Calculated results with some random noise added

[approximate HSE06] alpha-quartz SiO2, Al on Si's site next to Al on Si's site: depth of the 0/-1 level below the CBM = 7.3 eV
[approximate HSE06] antiferrodistortive SrTiO3, Sr vacancy beside a Mg_Ti substitution (remark: sensitive to the host's soft mode; the perfect host can distort, which the reference lacks; Mg_Ti–v_Sr(-4) may not be converged): equilibrium binding energy at mid-gap = -0.69 eV